Estimates, from a fitted model

Columns: ML-estimated band gap [eV]; ML-estimated bulk modulus [GPa]; ML-estimated shear modulus [GPa]
LuSn3As3: 0.26 54 32.4
Cs2Te5Au2Cl7: 1.8 14 7.3
Sc2GeSe5: 1.2 48 24.9
Cd0.8Zn0.2SnSb2: 0.17 49 19.6
Zn0.98Mg0.02O: 3.3 140 44.2
KIn3As2S2: 1.4 34 16.3
Ag1.25Bi7.25Ba2.1Pb1.4O15: 2.5 55 26.3
Cd3Cu0.01Ag1.99P10: 1.3 63 30.2
Bi0.9As0.1SI: 1.6 23 11.9
Rb3LaTe2O9: 3.8 65 32.7
CsPbI2.16Br0.84 [Pnma]: 1.9 13 6.8
Na2In3AgSe6: 1.8 34 14.3
Co3B7ClO13: 4.0 170 91
RbHgBr3: 3.0 19 8.5
BaO0.87Te1.13: 1.4 42 19.9
KLaSe1.95S0.05 [R-3m]: 3.1 35 20.6
SbTeCl9 [Ima2]: 2.6 10 5.4
CsCu0.12Ag2.88S2: 1.3 34 11.6
Li1.2Ag0.8CdSiS4: 3.1 52 18.5
SnSb1.8Bi0.2Te4: 0.32 33 18.5
K5AlO4: 3.7 42 16.1
Fe2MoS2O10: 2.4 57 32.7
Cu3Ho2O5H1.7F0.3: 2.8 110 37.0
KBS2O6 [Pnma]: 6.4 21 13.2
Li2SrSiSe4: 3.3 39 20.0
Li6Hf2FeSb2O13: 2.7 120 66
CsLu2Ag3Se5: 1.8 45 21.6
InAlTe3: 1.4 25 13.5
Fe0.05Ni0.95O: 3.7 190 88
Ga2Se2Cl7: 3.4 11 5.8
Zn0.2In0.7P0.8S0.3: 1.7 60 30.5
AgGa0.4Al0.6GeS4: 3.0 43 20.7